Values estimated by a neural network for possibly hypothetical materials (not first-principles results):

Within ML-r²SCAN shifted to the HSE06 gap, Rb2ZnGe3O8 in P21 is found to have a threshold energy for direct absorption of 1 per micrometer of 5.07 eV.

Within ML-DFT (r2SCAN), Ti2YRu4Ge3 in Pmma is found to have a minimum Drude plasma frequency over polarization directions of 1.26 eV.

LiPd3AuB in P6/mmm was studied in ML-DFT (r2SCAN), where its ρ × λ (worst axis) equals 19.2 ×10⁻¹⁶ Ω m².

Pt16Ag3Sn3As7 in R3m was studied in ML-DFT (r2SCAN), where its modulus of elasticity equals 109 GPa.

Within ML-DFT (r2SCAN), Cs3Mg2CaF9 in P-3m1 is found to have a basal-plane hole effective mass of 7.7 m₀.

Within ML-r²SCAN with HSE06 band edges, interstitial P in Sr3USc2P6 in C2/m (Δμ at the growth limit of lowest defect ΔH_f) (remark: further charges may be stable) is found to have a defect formation energy ΔH_D,q (q = -1, E_F = E_V) of 2.89 eV.

Ti4In6Ir3O16 in Pmma was studied in ML-DFT (r2SCAN), where its cohesive energy E_c including the spin-orbit interaction equals 5.47 eV per atom.

Within ML-r²SCAN+rVV10 with HSE06 band edges, Cd on Zn's site in Cd2ZnS3 in Imm2 (in the growth that favours it most) (remark: further charges may be stable) is found to have a defect formation energy ΔH_D,q (q = 0, E_F = E_V) of 0.01 eV.

Within ML-r²SCAN+rVV10 with HSE06 band edges, a Se monovacancy in BSe2 in P21/c (Δμ at the growth limit of lowest defect ΔH_f) (remark: further charges may be stable) is found to have a defect formation energy ΔH_D,q (q = 0, E_F = E_V) of 1.45 eV.

Within ML-DFT (r2SCAN), Zr3CBiN in P-3m1 is found to have a volume-normalised absorption cross-section of a small spherical particle in water over 400–700 nm of 20.4 μm²/μm³.

KNaLu2Se4 in R-3m was studied in ML-DFT (r2SCAN), where its maximum phonon wavenumber equals 222 cm-1.

K2TiF6 in P42/mnm was studied in ML-r²SCAN+U shifted to the HSE06 gap, where its threshold energy for direct absorption of 1 per micrometer equals 7.22 eV.

Within ML-DFT (r2SCAN), a neutral H monovacancy in C13H23BrO in P21 (H-rich regime) is found to have an unrelaxed formation energy E_f of 1.93 eV.

LiMgNi2Al2 in P-3m1 was studied in ML-DFT (r2SCAN), where its modulus of elasticity equals 157 GPa.

SrScSiAgS4 in Pmm2 was studied in ML-DFT (r2SCAN), where its phonon free energy at 200 K equals 14.9 meV per atom.

Within ML-DFT (r2SCAN), cubic Sm2O3 is found to have a highest LO phonon frequency at Γ of 578 cm-1.